Estimated by a model fitted to DFT

ML-r2SCAN predicts that S migration by the interstitial mechanism in ZnO (space group P63mc) (wurtzite, charge -2) has a migration barrier of 1.07 eV.